Machine-learning estimates, not calculations

ML-predicted r2SCAN+rVV10 run on C2/m Sr2Ru3O10(100) on Pnma Cr3C2(001) finished: separation work = 3.2 J m⁻²
ML-predicted r2SCAN+rVV10 run on Fm-3m VH2(111) on Fd-3m Si(111) (remark: this method failed a lab check: work of separation) finished: separation work = 1.9 J m⁻²
ML-predicted r2SCAN+rVV10 run on hexagonal V2AlC(0001)/orthorhombic NiSi(111) finished: separation work = 5 J m⁻²
ML-predicted r2SCAN+rVV10 run on rhombohedral KDyS2(0001)/tetragonal Rb2HgO2(001) finished: separation work = 0.5 J m⁻²
ML-predicted r2SCAN+rVV10 run on Cmcm ScGe2(010) on F-43m ScAuSn(110) (remark: this method failed a lab check: work of separation) finished: separation work = 2.2 J m⁻²
ML-predicted r2SCAN+rVV10 run on Fm-3m Ir(110) on R-3c LaCuO3(01-12) finished: separation work = 4.2 J m⁻²
ML-predicted r2SCAN+rVV10 run on tetragonal ZrO2(001)/cubic PbSe(110) finished: separation work = 0.5 J m⁻²
ML-predicted r2SCAN+rVV10 run on Fd-3m Si(100) on P-3m1 Rb2PtC2(10-10) finished: separation work = 0.9 J m⁻²
ML-predicted r2SCAN+rVV10 run on Pm-3m Ca3SnO(110) on Pnma LaScO3(001) finished: separation work = 0.9 J m⁻²
ML-predicted r2SCAN+rVV10 run on cubic Nb3Sn(110)/antiperovskite Ti3InN(111) finished: separation work = 3.7 J m⁻²
ML-predicted r2SCAN+rVV10 run on cubic CoCr2O4(100)/orthorhombic SiSe2(010) finished: separation work = 0.5 J m⁻²
ML-predicted r2SCAN+rVV10 run on orthorhombic Pd2B(010)/orthorhombic PtO2(010) (remark: this method failed a lab check: work of separation) finished: separation work = 4.4 J m⁻²